# Machine-learning estimates for possibly hypothetical materials (not first-principles results)

When PrAgTi<sub>2</sub>O<sub>6</sub> [Cmmm] is calculated with ML-r²SCANh, the high-frequency dielectric constant is 5.88.

When AgScTiO<sub>4</sub> [Imma] is calculated with ML-HSE06, the high-frequency dielectric constant is 4.77.

When Na<sub>3</sub>AsS<sub>3</sub> [P2<sub>1</sub>3] is calculated with ML-r2SCAN, the high-frequency dielectric constant is 4.19.

We ran ML-r2SCAN on Ca3Hf2O7 [Cmcm] and found that its r2SCAN high-frequency relative permittivity is 3.89.

We ran ML-r²SCAN and r²SCAN+rVV10 on C<sub>10</sub>H<sub>12</sub>O<sub>14</sub>La<sub>2</sub> [P-1] and found that its high-frequency dielectric constant is 2.73.

We ran ML-HSE06 on Ba<sub>2</sub>Zn(AsO<sub>4</sub>)<sub>2</sub> [C2/m] and found that its high-frequency dielectric constant is 2.90.

We ran ML-r2SCAN on In<sub>12</sub>Ga<sub>4</sub>Rh<sub>2</sub>O<sub>15</sub> [Pmn2<sub>1</sub>] and found that its high-frequency dielectric constant is 6.93.

We ran ML-HSE06, on the structure from r²SCAN+D4 on PtS2 [R-3m] and found that its electronic contribution to the relative permittivity at the HSE06 level is 10.2.

When BaCaCoF6 [P-31c] is calculated with ML-HSE06, the high-frequency dielectric constant is 2.08.

When ZrSi2N4 [P21] is calculated with ML-r2SCAN, the high-frequency dielectric constant is 5.75.

We ran ML-r2SCAN on NaYbIrH<sub>6</sub> [I4<sub>1</sub>22] and found that its r2SCAN high-frequency relative permittivity is 6.62.

We ran ML-HSE06 on BaMnN<sub>2</sub> [P2<sub>1</sub>/c] and found that its high-frequency dielectric constant is 10.7.

When Ag<sub>4</sub>CuF<sub>6</sub> [P2<sub>1</sub>] is calculated with ML-HSE06, the high-frequency dielectric constant is 3.15.

We ran ML-r2SCAN on ordered Cd<sub>0.2</sub>Mg<sub>0.8</sub>Se [I-4] and found that its r2SCAN high-frequency relative permittivity is 4.59.

We ran ML-HSE06 on Nd<sub>3</sub>YV<sub>4</sub>O<sub>16</sub> [P4/nbm] and found that its high-frequency dielectric constant is 3.95.

We ran ML-r2SCAN on CaBeRuO(BiO3)2 [R3] and found that its high-frequency dielectric constant is 7.04.